compound  theory  remark  energy of formation (E_form) [eV/atom]
amorphous 76SiO2·24TiO2  ML-DFT (r2SCAN)  a learned potential made the glass  -2.94
a-Cs6Ge25Si15Se54  ML-r2SCAN+D3  a learned potential made the glass  -0.32
amorphous 33.3Al2O3·58.7SiO2·8TiO2  ML-DFT (r2SCAN)  a learned potential made the glass  -3.02
amorphous 41MgO·38.6SiO2·14.5Al2O3·6Y2O3  ML-DFT (r2SCAN)  a learned potential made the glass  -3.07
a-Si29As28Te7Se36  ML-r2SCAN+D3  a learned potential made the glass  -0.16
a-Si22As6Te19Se53  ML-r2SCAN+D3  a learned potential made the glass  -0.21
amorphous 31.6Al2O3·50SiO2·18.4MgO  ML-DFT (r2SCAN)  a learned potential made the glass  -3.01
amorphous Sb35Te61Si4  ML-r2SCAN+D3  a learned potential made the glass  -0.01
a-Ge7As16Sb16S61  ML-r2SCAN+D3  a learned potential made the glass  -0.17
a-Ga7Ge24Se42S27  ML-r2SCAN+D3  a learned potential made the glass  -0.25
a-Ge27Si6Te67  ML-r2SCAN+D3  a learned potential made the glass  0.06
amorphous Si50Ta48Al2 oxynitride with 31% N  ML-DFT (r2SCAN)  a learned potential made the glass  -2.25
amorphous Ge22Si11Se67  ML-r2SCAN+D3  a learned potential made the glass  -0.24
amorphous 49.5SiO2·40SrO·5.3Al2O3·5.3TiO2  ML-DFT (r2SCAN)  a learned potential made the glass  -3.15
amorphous 34.7La2O3·61.1SiO2·4.2Ta2O5  ML-DFT (r2SCAN)  a learned potential made the glass  -3.38
a-Si0.62Al0.38O1.102N0.472  ML-DFT (r2SCAN)  a learned potential made the glass  -2.34
amorphous Ge6As2Se86S6  ML-r2SCAN+D3  a learned potential made the glass  0.04
amorphous Si52La43Y5 oxide  ML-DFT (r2SCAN)  a learned potential made the glass  -3.35
a-Al0.51Ga0.49O1.147N0.235  ML-DFT (r2SCAN)  a learned potential made the glass  -2.38
amorphous Si63Y26Mg11 oxide  ML-DFT (r2SCAN)  a learned potential made the glass  -3.15
a-Si0.71Al0.29O1.419N0.291  ML-DFT (r2SCAN)  a learned potential made the glass  -2.58
amorphous Si31Al27Ta22Y20 oxide  ML-DFT (r2SCAN)  a learned potential made the glass  -3.16
amorphous Al59Ta31Si6Sc4 oxide  ML-DFT (r2SCAN)  a learned potential made the glass  -3.07
amorphous 83.7SiO2·16.3La2O3  ML-DFT (r2SCAN)  a learned potential made the glass  -3.14
amorphous As69Nb31 oxide  ML-DFT (r2SCAN)  a learned potential made the glass  -2.10
a-Si0.65Al0.35O1.238N0.391  ML-DFT (r2SCAN)  a learned potential made the glass  -2.45
amorphous Si13Se74Te13  ML-r2SCAN+D3  a learned potential made the glass  -0.09
amorphous 39.9Al2O3·46.2SiO2·14CaO  ML-DFT (r2SCAN)  a learned potential made the glass  -3.09
amorphous Y49Se39La12 oxide  ML-DFT (r2SCAN)  a learned potential made the glass  -2.80
amorphous Sr49Al36Sb15 oxide  ML-DFT (r2SCAN)  a learned potential made the glass  -2.96
a-Ge7Sb17Se59S17  ML-r2SCAN+D3  a learned potential made the glass  -0.08
amorphous Se51Al27La22 oxynitride with 18% N  ML-DFT (r2SCAN)  a learned potential made the glass  -2.19